These calculated values have been blurred a little, so none is exact.

With approximate DFT-r2SCAN, the E_rel of the interface interstitial vs. the main interface site for nitrogen occupying germanium or silicon sites at the interface of silicon grown on (001)-oriented Si0.75Ge0.25 (1.66×10¹⁴ per cm²) (remark: another sort of site lies lower; the alloy is an ordered stand-in; a nearly equal site gives another shift) is about -0.36 eV.
The approximate DFT-HSE06 value of the site energy w.r.t. the main interface site (substituting for Ga, 1st Al0.5Ga0.5As atomic layer) for Fe in place of Al or Ga at the interface of Al0.5Ga0.5As on GaAs(001) (1.56×10¹⁴ per cm²) is about -0.03 eV.
The table lists the approximate DFT-r2SCAN E(As site, 8th atomic layer of GaAs) − E(main interface site) for the P-on-As substitutional defect at the interface of In0.25Ga0.75As on (001)-oriented GaAs (1.56×10¹⁴ per cm²) as about -0.04 eV.
With approximate DFT-r2SCAN, the energy change on moving the impurity from the main interface site to a lattice site in the fifth silicon atomic layer for Sn_Ge or Sn_Si at the Ge/Si(110) interface (1.59×10¹⁴ per cm²) is 0.0 eV.
The approximate DFT-r2SCAN value of the interstitial site energy in the bulk-like region of Si, referenced to the main interfacial site for the Si0.5Ge0.5/Si(111) interface containing Na interstitials (1.95×10¹⁴ per cm²) (remark: the alloy is an ordered stand-in) is 0.28 eV.
The entry for the P-on-As substitutional defect at the interface of In0.25Ga0.75As on (001)-oriented GaAs (1.56×10¹⁴ per cm²) records the approximate DFT-r2SCAN E(As site, 8th atomic layer of GaAs) − E(main interface site) as about -0.01 eV.
For S in place of Ge or Si at the interface of Ge on Si(110) (1.59×10¹⁴ per cm²), the ΔE vs. main interface site (Ge site, Ge interior) at the approximate DFT-HSE06 level of theory is 0.02 eV.
The approximate DFT-r2SCAN functional places the E_rel (P site, In0.5Ga0.5P interior, main interface site = 0) for the Sb-on-P substitutional defect at the interface of In0.5Al0.5P on (001)-oriented In0.5Ga0.5P (1.55×10¹⁴ per cm²) at about 0.0 eV.
In this work, the energy on the Ge site in the third Si0.75Ge0.25 atomic layer relative to the main interface site for gallium occupying germanium or silicon sites at the interface of silicon grown on (001)-oriented Si0.75Ge0.25 (1.66×10¹⁴ per cm²) (remark: the alloy is an ordered stand-in) at the approximate DFT-r2SCAN level is 0.02 eV.
Q: What is the approximate DFT-r2SCAN energy of an interstitial in bulk InP relative to the main interface site for Cl as an interstitial at the interface of In0.5Al0.5As on InP(001) (1.43×10¹⁴ per cm²) (remark: a nearly equal site gives another shift)? A: 0.8 eV.
Property: energy at the substitutional site in the seventh Ge atomic layer relative to the main interface site; system: P in place of Ge at the interface of GaAs on Ge(001) (1.55×10¹⁴ per cm²); approximate DFT-r2SCAN value: 0.20 eV.
For the E_rel of the interface interstitial vs. the main interface site for the GaP/Si(001) interface containing Li interstitials (1.69×10¹⁴ per cm²), the approximate DFT-HSE06 value is about -0.01 eV.
Question: For substitutional B on Ge or Si sites at the Ge/Si0.25Ge0.75(001) interface (1.59×10¹⁴ per cm²) (remark: the alloy is an ordered stand-in), what is the site energy w.r.t. the main interface site (substituting for Ge, 1st Si0.25Ge0.75 atomic layer) in approximate DFT-r2SCAN? Answer: about 0.03 eV.
Modelling Se in place of Ge or Si at the interface of Si0.5Ge0.5 on Si(001) (1.69×10¹⁴ per cm²) (remark: the alloy is an ordered stand-in) with approximate DFT-HSE06, one finds that the total energy with the impurity replacing Si in the first atomic layer of Si minus that with it at the main interface site is -0.02 eV.
The total energy with the impurity replacing Ge in the first atomic layer of Ge minus that with it at the main interface site obtained with approximate DFT-r2SCAN for Be_Ge or Be_Si at the Ge/Si(111) interface (1.95×10¹⁴ per cm²) is about 0.21 eV.
